# ML estimates for known or invented materials (not first-principles results)

When KNaMg₂H₆ [R32] is calculated with ML-r2SCAN, the refraction index is 1.79. We ran ML-r²SCAN+U and HSE06 on Ba₃Ra₂Co₄O₃F₁₈ [Cc] and found that its refraction index is 1.69. When AgAlOS [Cc] is calculated with ML-r2SCAN, the refraction index is 2.18. We ran ML-r2SCAN on NaCaBi [Pnma] and found that its refraction index is 2.97. We ran ML-r²SCAN and r²SCAN+rVV10 on HfZrTe₃S₃ [P2] and found that its refraction index is 3.30. We ran ML-r²SCAN and r²SCAN+rVV10 on Sr6AlGa3P8 [Pnma] and found that its refraction index is 2.87. When Lu₃ScO₆ [R3̄] is calculated with ML-r2SCAN, the refraction index is 1.98. We ran ML-HSE06 on BeNi₇Al₁₆O₃₂ [Cm] and found that its refraction index is 1.80. We ran ML-r²SCAN, of the electrons alone, at long wavelengths on ZnHfF₆ [R3̄] and found that its refraction index is 1.478. We ran ML-r2SCAN on AuSbSe [P2/c] and found that its refraction index is 4.57. When ZnVO(WO₃)₂ [P2₁/c] is calculated with ML-HSE06, the refraction index is 2.55. When KTbGeO₄ [Pnma] is calculated with ML-HSE06, the refraction index is 1.72. When SiGe8C3O21 [R-3] is calculated with ML-r²SCANh, of the electrons alone, at long wavelengths, the refraction index is 1.70. When Al₃Bi₃BRuO₁₃ [P4̄2m] is calculated with ML-r²SCAN and r²SCAN+rVV10, the refraction index is 2.64. We ran ML-r2SCAN on Ca3Sc2TeO9 [P63mc] and found that its refraction index is 1.92. We ran ML-HSE06 on BaCa(CO3)2 [P21/m] and found that its refraction index is 1.643. When molybdenum trioxide (MoO₃) [R3c] is calculated with ML-r2SCAN, the refraction index is 2.30. We ran ML-HSE06 on CdGa₄As₄S [Cm] and found that its refraction index is 3.08. We ran ML-HSE06 on RbH₂S₃ [C2] and found that its refraction index is 1.79. When RhPTe [P213] is calculated with ML-HSE06, the refraction index is 4.28. We ran ML-r2SCAN on K₃Yb(PO₄)₂ [C2/m] and found that its refraction index is 1.68. When NiP₂TeO₈ [P1̄] is calculated with ML-r²SCAN+U and HSE06, the refraction index is 1.75. When MgCdHg4Te6 [P-3] is calculated with ML-r²SCAN and r²SCAN+rVV10, the refraction index is 3.37. When Li7TaS6 [R3] is calculated with ML-r2SCAN, the refraction index is 2.10. We ran ML-r2SCAN on aluminum vanadate (AlVO₄) [Cmcm] and found that its refraction index is 1.95. We ran ML-r²SCANh, of the electrons alone, at long wavelengths on Ag₂InSbS₄ [I4̄2m] and found that its refraction index is 2.69. When yttrium borate (YBO₃) [C222₁] is calculated with ML-HSE06, the refraction index is 1.78. When La₂Cu₂O₂TeS [P4mm] is calculated with ML-r2SCAN, the refraction index is 2.70. We ran ML-r2SCAN on Ga₅C₃N [P6₃/mmc] and found that its refraction index is 2.87. We ran ML-r²SCAN+U on BiCoTeO₆ [P3̄1c] and found that its refraction index is 2.33. We ran ML-r²SCAN, of the electrons alone, at long wavelengths on YSbO₄ [I4₁/a] and found that its refraction index is 2.01. We ran ML-HSE06 on RbBa₂Sr₂Ca₂H₅S₄ [Ccce] and found that its refraction index is 1.96.